The following values are all machine-learning estimates of the named functional's results, rather than calculations or measurements. Some random noise has been added.

For one Pd atom in an interstitial position attached to the SnV cluster in diamond-cubic Ge (Fd-3m), surrogate hybrid DFT (HSE06) gives the interstitial trapping energy (energy before capture minus energy after, neutral charge states throughout) as 2.65 eV.
Surrogate hybrid DFT (HSE06) | the complex formed by vanadium replacing Ge and Ag replacing Si in zincblende SiGe (long-range-ordered alloy) | E_bind (neutral pair from neutral constituents, positive means attraction) | 1.6 eV
At the surrogate hybrid DFT (HSE06) level, the binding energy E<sub>b</sub> for neutral defects (positive if bound) for Au on Si's site next to vanadium on Si's site in zinc-blende SiGe (F-43m, an ordered alloy) is 1.2 eV.
Here the association energy (neutral defects, energy cost of separating the pair) for a substitutional Ni atom neighboring the Cl interstitial in diamond-cubic germanium (Fd3̄m) is given by surrogate hybrid DFT (HSE06) as about 0.81 eV.
